Machine-learning estimates, not calculations

{"formula": "Pm-3n Nb3Sn(111) on Fm-3m PbF2(111)", "xc": "ML-predicted r2SCAN+rVV10", "remark": "this method failed a lab check: work of separation", "work per unit area to separate the interface into two free surfaces [J m⁻²]": 1.62}
{"formula": "Hf (10-11) [P6_3/mmc] grown on BiFeO3 (11-20) [R3c]", "xc": "ML-predicted r2SCAN+rVV10", "remark": "this method failed a lab check: work of separation", "work per unit area to separate the interface into two free surfaces [J m⁻²]": 5.1}
{"formula": "P63/mmc Sr(10-10) on I4/mmm Ba2ZrS4(001)", "xc": "ML-predicted r2SCAN+rVV10", "remark": "this method failed a lab check: work of separation", "work per unit area to separate the interface into two free surfaces [J m⁻²]": 0.81}
{"formula": "Mg (0001) deposited on cuprite-type Cu2O (111)", "xc": "ML-predicted r2SCAN+rVV10", "remark": "this method failed a lab check: a work of adhesion's change between two substrates", "reversible work per unit area to separate the interface into two free surfaces [J m⁻²]": 2.34}
{"formula": "YNi2 (111) [Fd-3m] grown on ScB12 (111) [Fm-3m]", "xc": "ML-predicted r2SCAN+rVV10", "work per unit area to separate the interface into two free surfaces [J m⁻²]": 5.51}
{"formula": "F-43m BP(111)A on P63/mmc WSe2(0001)", "xc": "ML-predicted r2SCAN+rVV10", "work per unit area to separate the interface into two free surfaces [J m⁻²]": 0.74}
{"formula": "Fm-3m Ac(111) on I4/mmm Pa(110)", "xc": "ML-predicted r2SCAN+rVV10", "work per unit area to separate the interface into two free surfaces [J m⁻²]": 2}
{"formula": "P-3m1 Nd2O2Se(01-11) on Pnnm FeAs2(010)", "xc": "ML-predicted r2SCAN+rVV10", "work per unit area to separate the interface into two free surfaces [J m⁻²]": 0.61}
{"formula": "LiI (100) [Fm-3m] grown on OsAl2 (001) [I4/mmm]", "xc": "ML-predicted r2SCAN+rVV10", "work per unit area to separate the interface into two free surfaces [J m⁻²]": 0.37}
{"formula": "MgSiN2 (120) [Pna2_1] grown on GaN (10-10) [P6_3mc]", "xc": "ML-predicted r2SCAN+rVV10", "work per unit area to separate the interface into two free surfaces [J m⁻²]": 4.01}
{"formula": "Pb (001) deposited on scheelite-type PbWO4 (101)", "xc": "ML-predicted r2SCAN+rVV10", "remark": "this method failed a lab check: a work of adhesion's change between two substrates", "reversible work per unit area to separate the interface into two free surfaces [J m⁻²]": 0.4}
{"formula": "Ti2AlN (0001) [P6_3/mmc] grown on V3B2 (100) [P4/mbm]", "xc": "ML-predicted r2SCAN+rVV10", "work per unit area to separate the interface into two free surfaces [J m⁻²]": 5.39}
{"formula": "Ni3Se2 (01-12) [R32] grown on RbLuSe2 (0001) [R-3m]", "xc": "ML-predicted r2SCAN+rVV10", "remark": "this method failed a lab check: work of separation", "work per unit area to separate the interface into two free surfaces [J m⁻²]": 0.42}
{"formula": "Al (100) [Fm-3m] grown on ScRh3 (100) [Pm-3m]", "xc": "ML-predicted r2SCAN+rVV10", "work per unit area to separate the interface into two free surfaces [J m⁻²]": 6.23}
{"formula": "Mo3Ga (100) [Pm-3n] grown on TaO2 (100) [P4_2/mnm]", "xc": "ML-predicted r2SCAN+rVV10", "work per unit area to separate the interface into two free surfaces [J m⁻²]": 2.61}
{"formula": "Gd2BiO2 (103) [I4/mmm] grown on Ag2F (10-10) [P-3m1]", "xc": "ML-predicted r2SCAN+rVV10", "work per unit area to separate the interface into two free surfaces [J m⁻²]": 1.85}
{"formula": "HfC (100) [Fm-3m] grown on LaPd3 (110) [Pm-3m]", "xc": "ML-predicted r2SCAN+rVV10", "work per unit area to separate the interface into two free surfaces [J m⁻²]": 2.47}
{"formula": "P6422 TaSi2(0001) on F-43m CdS(111)A", "xc": "ML-predicted r2SCAN+rVV10", "remark": "this method failed a lab check: work of separation", "work per unit area to separate the interface into two free surfaces [J m⁻²]": 1.24}
{"formula": "P-3m1 SnS2(0001) on R-3c Ga2O3(0001)", "xc": "ML-predicted r2SCAN+rVV10", "work per unit area to separate the interface into two free surfaces [J m⁻²]": 0.34}
{"formula": "YNi2 (110) [Fd-3m] grown on Sr3BiN (110) [Pm-3m]", "xc": "ML-predicted r2SCAN+rVV10", "remark": "this method failed a lab check: work of separation", "work per unit area to separate the interface into two free surfaces [J m⁻²]": 2.01}
{"formula": "HfTe2 (0001) [P-3m1] grown on K2Pt (111) [Fm-3m]", "xc": "ML-predicted r2SCAN+rVV10", "remark": "this method failed a lab check: work of separation", "work per unit area to separate the interface into two free surfaces [J m⁻²]": 0.41}
{"formula": "CaMg2As2 (10-11) [P-3m1] grown on LaAsTe (001) [Pnma]", "xc": "ML-predicted r2SCAN+rVV10", "work per unit area to separate the interface into two free surfaces [J m⁻²]": 0.88}
{"formula": "Na(110) on In2O3(11−20) (corundum structure)", "xc": "ML-predicted r2SCAN+rVV10", "remark": "this method failed a lab check: a work of adhesion's change between two substrates", "reversible work per unit area to separate the interface into two free surfaces [J m⁻²]": 1.49}
{"formula": "Fm-3m Cu(100) on Fm-3m NiO(100)", "xc": "ML-predicted r2SCAN+rVV10", "remark": "this method failed a lab check: work of separation", "work per unit area to separate the interface into two free surfaces [J m⁻²]": 1.29}
{"formula": "CoPt (001) [P4/mmm] grown on SnF4 (001) [I4/mmm]", "xc": "ML-predicted r2SCAN+rVV10", "remark": "this method failed a lab check: work of separation", "work per unit area to separate the interface into two free surfaces [J m⁻²]": 1.03}
{"formula": "Nb5B6 (010) [Cmmm] grown on PdTe (10-10) [P6_3/mmc]", "xc": "ML-predicted r2SCAN+rVV10", "work per unit area to separate the interface into two free surfaces [J m⁻²]": 3.2}
{"formula": "Pt (110) [Fm-3m] grown on CsAgO (110) [I4/m]", "xc": "ML-predicted r2SCAN+rVV10", "remark": "this method failed a lab check: work of separation", "work per unit area to separate the interface into two free surfaces [J m⁻²]": 1.12}
{"formula": "Pa-3 PdSb2(110) on P42/mnm SnO2(110)", "xc": "ML-predicted r2SCAN+rVV10", "remark": "this method failed a lab check: work of separation", "work per unit area to separate the interface into two free surfaces [J m⁻²]": 1.16}
{"formula": "CoAl (110) deposited on O-terminated delafossite-type PdCoO2 (0001)", "xc": "ML-predicted r2SCAN+rVV10", "remark": "this method has passed no lab check, and failed one on pairs that react", "reversible work per unit area to separate the interface into two free surfaces [J m⁻²]": 3.84}
{"formula": "ThRh3 (110) [Pm-3m] grown on InP (110) [F-43m]", "xc": "ML-predicted r2SCAN+rVV10", "remark": "this method failed a lab check: work of separation", "work per unit area to separate the interface into two free surfaces [J m⁻²]": 3.63}
{"formula": "HoMg (110) [Pm-3m] grown on BiVO4 (010) [C2/c]", "xc": "ML-predicted r2SCAN+rVV10", "remark": "this method failed a lab check: work of separation", "work per unit area to separate the interface into two free surfaces [J m⁻²]": 3.28}
{"formula": "PtGe (101) [Pnma] grown on TaB (111) [Cmcm]", "xc": "ML-predicted r2SCAN+rVV10", "work per unit area to separate the interface into two free surfaces [J m⁻²]": 3.4}